Surrogate-model predictions

formula & functional & remark & work of separation [J/m²] \\
\hline
monoclinic Hf$_{2}$Te(001)/cubic Na$_{2}$Te(110) interface & estimated r2SCAN+rVV10 & this method failed a lab check: work of separation & 0.5 \\
P63/mmc Dy(0001) on P63/mmc Zr2InN(10-10) & estimated r2SCAN+rVV10 & - & 1.9 \\
cubic Co$_{2}$MnSi(111)/cubic Pt(110) interface & estimated r2SCAN+rVV10 & - & 5 \\
hexagonal Ti(0001)/cubic BaNbO$_{3}$(100) interface & estimated r2SCAN+rVV10 & - & 3.3 \\
rhombohedral NaScO$_{2}$(0001)/cubic K$_{2}$Se(110) interface & estimated r2SCAN+rVV10 & - & 0.8 \\
W(110) [Im-3m]/cubic YAg(100) interface & estimated r2SCAN+rVV10 & - & 3.4 \\
cubic Ba$_{3}$SnO(100)/tetragonal NbP(103) interface & estimated r2SCAN+rVV10 & - & 1.7 \\
orthorhombic ThSe$_{2}$(101)/tetragonal Cu$_{2}$CdSiTe$_{4}$(110) interface & estimated r2SCAN+rVV10 & - & 0.5 \\
I4/mcm Ta2Ni(101) on Fm-3m Au(111) & estimated r2SCAN+rVV10 & - & 4 \\
Ccce AuSn4(010) on Fm-3m CaS(100) & estimated r2SCAN+rVV10 & this method failed a lab check: work of separation & 0.6 \\
tetragonal TaNi$_{2}$(001)/rhombohedral NaRhO$_{2}$(10-14) interface & estimated r2SCAN+rVV10 & this method failed a lab check: work of separation & 3.4 \\
cubic V(100)/tetragonal MoO$_{2}$(100) interface & estimated r2SCAN+rVV10 & - & 3.6 \\
monoclinic GaTe(20-1)/orthorhombic BiCuS$_{2}$(001) interface & estimated r2SCAN+rVV10 & - & 0.3 \\
Fm-3m Au(111) on R-3 YI3(0001) & estimated r2SCAN+rVV10 & this method failed a lab check: work of separation & 0.4 \\
tetragonal ZrO$_{2}$(100)/cubic HoNiSb(110) interface & estimated r2SCAN+rVV10 & - & 1.7 \\
tetragonal VNi$_{3}$(101)/rhombohedral RbTmO$_{2}$(10-14) interface & estimated r2SCAN+rVV10 & this method failed a lab check: work of separation & 2.5 \\
rhombohedral As(0001)/cubic FeNi$_{3}$(111) interface & estimated r2SCAN+rVV10 & - & 1.8 \\
tetragonal NbP(001)/hexagonal CuS(0001) interface & estimated r2SCAN+rVV10 & - & 3.5 \\
Pm-3m TaIr3(100) on Fm-3m Ir(110) & estimated r2SCAN+rVV10 & - & 6.1 \\
orthorhombic VB(111)/cubic Na(110) interface & estimated r2SCAN+rVV10 & - & 1.3 \\
hexagonal Pm(0001)/orthorhombic Ag$_{3}$Sn(001) interface & estimated r2SCAN+rVV10 & - & 2.4 \\
Fm-3m HfC(100) on C2/m Pt3Si(10-1) & estimated r2SCAN+rVV10 & - & 2.8 \\
hexagonal CuS(0001)/cubic Mg$_{2}$Sn(111) interface & estimated r2SCAN+rVV10 & this method failed a lab check: work of separation & 1.2 \\
trigonal PtTe$_{2}$(0001)/W(100) [Pm-3n] interface & estimated r2SCAN+rVV10 & - & 2.5 \\